Machine-learning estimates, not calculations

{"formula": "P-3m1 TiSe2(0001) on Fddd TiGe2(111)", "xc": "ML-estimated r²SCAN+rVV10", "work of separation [J/m²]": 0.5}
{"formula": "P63/mmc SrCuAs(10-12) on P42/m La2Pd2O5(100)", "xc": "ML-estimated r²SCAN+rVV10", "work of separation [J/m²]": 1.2}
{"formula": "Pt (001) deposited on rock salt-structured ScN (001)", "xc": "ML-estimated r²SCAN+rVV10", "remark": "this method failed its lab check", "work of separation [J/m²]": 2.2}
{"formula": "Pnma MoGe2(100) on Pm-3m LaCd(110)", "xc": "ML-estimated r²SCAN+rVV10", "work of separation [J/m²]": 2.5}